Estimates, from a fitted model

Columns: ML-estimated lattice parameter a [Å]; ML-estimated formation enthalpy [eV/atom]
CePt3B0.84Si0.16 [P4mm]: 4.14 -0.9
Se3IF [R-3m]: 9.5 -0.38
Cd3Hg [P63/mmc]: 3.75 -0.04
Li4BAs3H10 [I213]: 10.2 -0.25
MgMoO3 [R-3]: 4.94 -2.4
Hf1.6Ti2.4AlN3 [P63/mmc]: 3.05 -1.5
Chevrel phase Mo6CdSe8: 10.0 -0.57
W2ScLiO8 [P-3m1]: 5.24 -2.7
MnSnCr2O6 [R-3]: 5.56 -2.2
GdNi12 [I4/mmm]: 8.0 -0.14
Mn3Al7Hf3Si5 [P63/mmc]: 6.6 -0.49
IrSbC [P213]: 5.84 0.16
Sn0.8In0.2Bi2Te4 [R-3m]: 4.32 -0.26
PtNi2O4 [Fd-3m]: 8.2 -1.0
Al2Dy3C6 [P63/m]: 5.75 -0.37
Zn10.03Fe0.568Co2.272 [I-43m]: 8.8 -0.11
Ga17Ba2 [P63/mmc]: 7.6 -0.27
Bi2Nb4Mg [I4/mcm]: 10.5 -0.17
CoAgK2F6 [Fm-3m]: 8.6 -2.4
Ni2.85Co0.15Sn [P63/mmc]: 5.24 -0.24
RuTb10O3 [P63/mmc]: 8.5 -1.4
CoGeSe3 [R3]: 6.24 -0.38
Nb2CdC [P63/mmc]: 3.12 -0.41
Ga6Mo2H4Cl5O4 [R-3]: 7.6 -1.2